Estimates, from a fitted model

As discussed, the ML-estimated enthalpy of formation of U2Mo3PdO14 is -2.36 eV/atom.